Please note that all values here are machine-learned estimates of the indicated method's results, not actual calculations or measurements. Some random noise has been added.

The short answer is that the ML-estimated r2SCAN separation energy per unit area (after relaxation, impurity kept on the side that minimizes the energy) for the Os(0001)/rhenium diboride-type ReB2(11-20) interface with 4.0 atoms of C per square nanometre (remark: not checked against measurements) is 4.2 J/m².
With ML-estimated HSE06, the total binding energy (neutral cluster relative to all its separate neutral parts, positive if bound) for a vacancy with two Ge and two Be on neighbouring lattice sites in silicon is about 4.1 eV.
Result for a defect pair in zinc-blende BAs with a single Pt interstitial next to Si substituting for As, ML-estimated HSE06 level, pair stabilization energy (energy saved by combining two neutral defects into a neutral complex): 2.1 eV.
Next is a single Na interstitial where TiRh3 meets Si(001) (remark: an idealized interface), where ML-estimated r2SCAN puts the segregation energy (final minus initial energy as the dopant leaves the semiconductor interior for the best interface site) at about -2.6 eV.
Our ML-estimated r2SCAN estimate of the interface segregation energy for an extra S atom between lattice sites at the interface that Ge(110) forms with Zr3Si2 (remark: an idealized interface) is about -1.6 eV.
The ML-estimated HSE06 binding energy for the nearest-neighbour pair of one O atom in place of a host Ge atom and an interstitial Pt atom in Ge (Fd-3m) (remark: all defects neutral) is 1.7 eV.
The ML-estimated HSE06 interstitial trapping energy (energy before capture minus energy after, neutral charge states throughout) for one Ni atom in an interstitial position added to the vacancy-dopant cluster ZnV in silicon is 2.7 eV.
Q: What is the ML-estimated r2SCAN bulk-to-interface transfer energy (dopant energy at the best interface site minus that in the semiconductor) for the S interstitial at the boundary between Si(110) and a film of MoN (rock salt) (remark: an idealized interface)? A: about -2.21 eV.
ML-estimated HSE06 puts the neutral-state binding energy for Mn at an interstitial site adjacent to C on the F sublattice in CaF2 (Fm-3m) at 6.63 eV.
Evaluating the segregation energy (dopant energy at the best interface site minus that inside the semiconductor) for one Al atom in an interstitial position at the amorphous Dy0.6Hf0.4O1.7/SiGe3(001) interface (remark: an idealized interface; a learned potential made the glass) with ML-estimated r2SCAN gives -7.34 eV.
For reference, the ML-estimated HSE06 pair binding strength (energy by which the neutral pair lies below its separate neutral constituents) for anatase TiO2 containing one S atom in place of a host O atom and the As_O substitutional defect as nearest neighbours is 0.9 eV.
According to ML-estimated r2SCAN, the work of separation (relaxed separated slabs minus the joined interface, per unit area, with the impurity on its preferred side) for Ru(0001) on fluorite-type CaF2(111) with 4.5 atoms/nm² of Zr trapped beneath the film (remark: not checked against measurements) equals 0.8 J/m2.
The ML-estimated HSE06 result for the defect-pair binding energy (all species neutral, positive for attraction) of a substitutional Se atom immediately neighbouring a substitutional As atom in silicon is 0.5 eV.
[ML-estimated r2SCAN+rVV10] The relaxed work of separation for the Rh(001)/MgGa2O4(001) (spinel structure) interface after the addition of H at an areal density of 5.8 nm^-2 (remark: this method failed a lab check: a work of adhesion's change between two substrates) is 0.9 J/m2.
For a complex of the Al interstitial and interstitial Ti at nearest-neighbour separation in germanium, the defect-pair binding energy (all species neutral, positive for attraction) expected from ML-estimated HSE06 is 1.50 eV.
